Estimated by a model fitted to DFT

Crystal, Space group, Case, Method, Remark, Result
polar orthorhombic HfO2, -, Y on Hf's site next to interstitial Cu, estimated HSE06, shallow levels aren't counted, +2/+1 ionization level above the VBM 0.68 eV
beta-Ga2O3, -, complex of C on the Ga site and a C_i interstitial, surrogate HSE06, shallow levels aren't counted, (+3/+2) level measured from the valence band maximum 2.16 eV
θ-Al2O3, -, substitutional Si on the O sublattice beside a Re_Al substitution, ML-predicted HSE06, shallow levels aren't counted, transition level above valence band (+6/+4) 1.1 eV
4H-SiC, P63mc, nearest-neighbor pair of interstitial K and substitutional F on the C sublattice, ML-estimated HSE06, shallow levels aren't counted, +2/+1 thermodynamic level (from VBM) 1.99 eV
cubic BN, -, C on B's site next to interstitial F, ML-predicted HSE06, shallow levels aren't counted, energy of the +2/+1 transition above the valence band top 0.3 eV
α-quartz SiO2, P3221, Te occupying one O site next to one P atom in place of a host Si atom, ML-HSE06, shallow levels aren't counted, transition level above valence band (+1/-1) 5.43 eV
monoclinic IGZO (InGaZnO4), P2/m, "pair made of an Y-on-Ga substitution and vanadium at an interstitial site, an ordered alloy", ML-predicted HSE06 hybrid DFT, shallow levels aren't counted, (2+/1+) double donor level above the valence band 2.46 eV
β-Si3N4, -, complex of boron on the silicon site and a missing silicon atom, ML-estimated HSE06, shallow levels aren't counted, -1/-2 ionization level above the VBM 1.78 eV
cubic Sc2O3, Ia-3, Y on the Sc sublattice and the Re-on-Sc substitution on neighbouring sites, estimated HSE06, shallow levels aren't counted, (-1/-2) level measured from the valence band maximum 5.32 eV
wurtzite ZnO, -, "extra, interstitial Cu atom beside an O atom occupying a Zn site", surrogate HSE06, shallow levels aren't counted, +1/0 charge-state transition energy above the VBM 1.39 eV
quartz-type GeO2, -, single H interstitial directly beside a single Ni interstitial, ML-estimated HSE06, shallow levels aren't counted, thermodynamic charge transition level (+1/-1) from the valence band 4.67 eV
bixbyite In2O3, Ia-3, Sr on In's site next to interstitial O, ML-estimated HSE06, shallow levels aren't counted, E(0/-1) − E_VBM 1.6 eV